We used a machine-learned model to estimate what the named method would give for every value below; these are not calculations or measurements. Some random noise has been added.

For Ir(111) on TiN(110) (rock salt structure) with a sheet density of 7.9e14 F atoms per cm² trapped beneath the film (remark: this method has passed no lab check, and failed one on pairs that react), we find the estimated r2SCAN+rVV10 relaxed separation energy per unit area to be 0.4 J/m2.
With exchange and correlation described by estimated r2SCAN, the bulk-to-interface transfer energy (dopant energy at the best interface site minus that in the semiconductor) for Te at a site normally held by Si sitting between the VN film and the Si(110) surface (remark: an idealized interface) is -1.4 eV.
The predicted work of separation after relaxation for the Ag(111)/tetragonal zirconia-type HfO2(101) interface after the addition of a sheet density of 8.9e14 Cl atoms per cm² (remark: not checked against measurements), using estimated r2SCAN, is 0.1 J/m2.
With the estimated r2SCAN functional, the relaxed separation work (lower of the values for leaving the impurity on the film or on the substrate) for an interface holding 2.7 atoms/nm² of O between Rh(111) and β-YF3-type YF3(010) (remark: not checked against measurements) works out to about 0.5 J/m².
As for Ru(0001) deposited over Cl impurities at 8.8e14 cm⁻² on Ga-ended 211 MAX-type Ti2GaC(0001) (remark: this method has passed no lab check, and failed one on pairs that react), the interfacial work of separation with estimated r2SCAN+rVV10 comes out at 0.6 J/m².
Density functional theory with estimated HSE06 puts the binding energy (energy released when two neutral defects form a neutral pair) for the 1NN complex of substitutional N on the O site with Au at an interstitial site in MgO at about 1.7 eV.
